Values estimated by a neural network for possibly hypothetical materials.

We ran ML-r2SCAN meta-GGA on Mn2CuRh9 (space group P4/mmm) and found that its free-carrier plasma frequency is 4.2 eV.
When CdRb6Cl8 (space group Fm-3m, #225) is calculated with ML-r2SCAN+rVV10, the effective mass of holes is 12 mₑ.